According to ML-r²SCAN, V_Ni^{0} in CaGeNi (No. 62) (Ni-rich limit) has an energy of formation of 1.05 eV. According to ML-r²SCAN, V_Si^{0} in Ge2SiSn (No. 122) (Si-rich limit) has an energy of formation of 2.31 eV.